To the reader: each result here is what a machine-learned model estimates the named functional would give, not a calculation or measurement. Some random noise has been added.

Applied to the defect in Ge made by adding the Hf_i defect to a vacancy decorated with one As on adjacent substitutional sites (remark: all defects neutral), surrogate HSE06 gives the binding energy of the added interstitial as about 3.23 eV.
For a single Hf interstitial and the Ba_Ge substitutional defect side by side in Ge (Fd-3m), we find the surrogate HSE06 defect-pair binding energy (all species neutral, positive for attraction) to be 2.39 eV.
Method: surrogate HSE06; property: defect-defect binding energy; structure: the nearest-neighbour configuration of a single N atom replacing Si and an extra Cr atom between lattice sites in SiGe, ordered as zinc blende (the real alloy is random) (remark: all defects neutral); value: 2.52 eV.
Modelling Si containing a single Pd atom replacing Si and the Zr_i defect as nearest neighbours with surrogate HSE06, one finds that the neutral-state binding energy is 1.97 eV.
The defect-pair binding energy (all species neutral, positive for attraction) obtained with surrogate HSE06 for the F_Si substitutional defect immediately neighbouring Se occupying one Si site in SiGe, ordered as zinc blende (the real alloy is random) is 1.66 eV.
With surrogate HSE06, the binding energy (separated minus paired, all defects neutral) for the nearest-neighbour configuration of a single vanadium interstitial and the Fe interstitial in Ge (Fd-3m) is 1.8 eV.
When the complex formed when the Co interstitial joins the Al4V complex in silicon is treated with surrogate HSE06, the neutral-interstitial binding energy is 2.32 eV.
According to surrogate HSE06, the pairwise binding energy for Al substituting for Ge and interstitial S side by side in germanium (remark: all defects neutral) equals about 0.4 eV.
With the surrogate HSE06 functional, the pair binding energy for Ag substituting for Ge next to an interstitial vanadium atom in Ge (Fd-3m) (remark: all defects neutral) works out to 2.2 eV.
Our surrogate HSE06 estimate of the sequential binding energy (energy with which the preformed neutral cluster holds one further neutral interstitial) for the F interstitial trapped by a vacant site bordered by four Be in substitutional positions in silicon is 3.6 eV.
Checked the surrogate HSE06 incremental interstitial binding energy for a single P3V defect in Ge with Ag at an interstitial site attached (remark: all defects neutral) and got 3.9 eV.
Estimated pairing energy (isolated neutral defects minus neutral pair, positive if bound) for the Ru interstitial and an extra Na atom between lattice sites in adjacent positions in the silicon lattice (surrogate HSE06): about 0.9 eV.
Within the surrogate HSE06 approximation, the neutral binding energy (referenced to the two isolated neutral defects, positive if pairing is favoured) for a pair of adjacent defects in SiGe (F-43m) comprising substitutional Pt on the Ge site and Sr substituting for Si takes the value about 1.6 eV.
Using surrogate HSE06, we find that the neutral-pair binding energy (positive when the pair is more stable than its separate neutral parts) for a pair of adjacent defects in Si (Fd-3m) comprising an extra Ta atom between lattice sites and O at a site normally held by Si is about 2.5 eV.
Estimated total neutral-cluster binding energy for the vacancy-dopant cluster In3V in Ge (Fd-3m) (surrogate HSE06): about 3.5 eV.
Applied to an extra Ni atom between lattice sites adjacent to one S atom in an interstitial position in germanium, surrogate HSE06 gives the neutral binding energy (referenced to the two isolated neutral defects, positive if pairing is favoured) as 0.92 eV.
What does surrogate HSE06 give for the binding energy (drop in energy from two distant neutral defects to one neutral pair) of interstitial Ta with the Ru-on-Si substitution as its nearest neighbour in SiGe, ordered as zinc blende (the real alloy is random)? 2.0 eV.
In the case of germanium containing an extra Mn atom between lattice sites attached to the dopant-decorated vacancy As2V, the trapping energy (energy released when the neutral cluster binds one more neutral interstitial) from surrogate HSE06 is 3.6 eV.
